Rough figures, taken from calculations and perturbed at random

{"formula": "BAs", "sg": "F-43m", "case": "interstitially diffusing Ca with charge +2, zinc-blende", "xc": "approximate HSE06", "long-range migration barrier (in all three dimensions) [eV]": 2.04}
{"formula": "BN", "case": "Cr atom at an interstitial site with charge +1, hexagonal, unpaired electrons: 5", "xc": "approximate r2SCAN", "migration enthalpy (within the (0 0 1) plane) [eV]": 0.24}
{"formula": "TiO2", "case": "+4 state of W in interstitial configuration, anatase", "xc": "approximate r2SCAN", "migration barrier (in all three dimensions) [eV]": 1.9}